crystal  symmetry  system  functional  remark  result
NaLa4Zn3Bi2Sb3  P1  -  ML-r2SCAN+rVV10  -  estimated bandgap 0.11 eV
hexagonal InGaO3(10-12) with an orthorhombic ScGe2(010) overlayer  -  -  ML-r2SCAN+rVV10  this method failed a lab check  work of separation W_sep 2.48 J/m²
GaN with an a-Pb0.9Mg0.1O1.9 overlayer  -  -  ML-r2SCAN with hybrid band edges  a learned potential made the glass; this method failed a lab check  conduction band step from the semiconductor to the insulator 0.04 eV
PbTi0.25Sn0.75O3/BaGe0.5Sn0.5O3, coherently strained to (001)-oriented AgNbO3  -  -  an ML model of a dielectric-dependent hybrid + SOC  this method failed a lab check  valence band step from the second layer to the first layer 0.87 eV
Co3Ni5B  I4mm  -  ML-DFT-r2SCAN  -  modulus of rigidity 83 GPa
LaVO4  C2/c  neutral lanthanum monovacancy (v_La), La-rich growth conditions  ML-DFT-r2SCAN  -  ΔEf 14.92 eV
La2O2(CN2)  P-3m1  -  ML-DFT-HSE06  -  high-frequency dielectric constant 3.72
Ti2NbSb  I422  -  ML-DFT-r2SCAN  -  bulk elastic modulus 141 GPa
TiReSi4  C2/m  (11-2) slab  ML-DFT-r2SCAN  -  vacuum work function 4.43 eV
Ca6YSe8  Fm-3m  (311) slab  ML-r2SCAN+rVV10  -  surface energy γ 0.71 J/m²
SrPd4Pt2  I4/mmm  -  ML-DFT-PBEsol  -  electrical resistivity at 300 K 22.0 μΩ cm
Fe3V2Ir3  P4/mmm  (103) slab  ML-DFT-r2SCAN  -  surface energy γ 2.57 J/m²
FeAs2  P2_1/c  arsenic monovacancy (VAs), at the allowed chemical potentials that minimize its formation energy  ML-r2SCAN with HSE06 band edges  further charges may be stable  midgap formation energy 2.36 eV
Sr2Au5Al  I4/mmm  -  ML-DFT-r2SCAN  -  formation energy from the elements -0.57 eV atom⁻¹
ZrFe4Pt  F-43m  -  ML-DFT-r2SCAN  -  Drude plasma energy ħΩ_p 3.07 eV
amorphous As27Te28Se45  -  -  ML-r2SCAN+D3  a learned potential made the glass  E_form 0.04 eV atom⁻¹
Y3GaS6  P-42_1c  T/K = 300  ML-DFT-r2SCAN  -  isotope-pure lattice thermal conductivity (LTC) 2.36 W/(m K)
Cs3Y3Sc3SbO13  P2_1/m  -  ML-DFT-r2SCAN  without LO-TO splitting  highest Γ-point phonon frequency 704 1/cm
Rh(111) on C(001) (diamond structure)  -  -  ML-r2SCAN+rVV10 with HSE06 band edges  -  Ec − EF at the interface 4.51 eV
La4CuO7  C2/m  (111) slab  ML-DFT-r2SCAN  -  ionization potential (IP) 4.50 eV
ZnNiGeO4  P4_122  -  ML-DFT-HSE06  -  estimated bandgap 3.74 eV
MgB2C2  Pnnm  (010) slab, from the bulk band edges  ML-DFT-r2SCAN  -  ionization potential (IP) 2.31 eV
β-In0.5Al1.5O3/β-Al0.75In0.5Ga0.75O3, coherently strained to (010)-oriented β-Al0.25In0.25Ga1.5O3  -  -  an ML model of a dielectric-dependent hybrid + SOC  this method failed a lab check  conduction band step from the first layer to the second layer -0.84 eV
SnSi8C9  I-4m2  -  ML-r2SCAN+rVV10  -  estimated bandgap 1.66 eV
Sr7Zn16GeSb16  C2/m  (121) slab  ML-DFT-r2SCAN  -  surface energy γ 0.42 J/m²
AgDy3P2Te2  Cm  -  ML-r2SCAN+rVV10  4f levels left out  estimated bandgap 0.14 eV
c-BN(001) with a Cr3Si overlayer  -  -  ML-r2SCAN with HSE06 band edges  this method failed a lab check  Ec − EF at the interface 3.26 eV
Ba4OS3  Cmmm  T/K = 300  ML-r2SCAN+rVV10  -  isotope-pure lattice thermal conductivity (LTC) 2.40 W/(m K)
CuAu(101)/HfO2(001) (tetragonal zirconia type)  -  -  ML-r2SCAN+rVV10 with HSE06 band edges  -  Ec − EF at the interface 1.89 eV
KCuZrTe3  P3  -  ML-r2SCAN+rVV10  -  modulus of rigidity 16.4 GPa
RbLiCo(PO4)F  P2_1/c  T/K = 300  ML-r2SCAN+U  -  isotope-pure lattice thermal conductivity (LTC) 1.33 W/(m K)
ZnCr2ZrSe6  Cm  (100) slab  ML-DFT-r2SCAN  -  ionization potential (IP) 5.60 eV